triclinic Na4TeO5 (space group P-1, no. 2) by ML-r2SCAN -> r2SCAN gap without the coupling 2.98 eV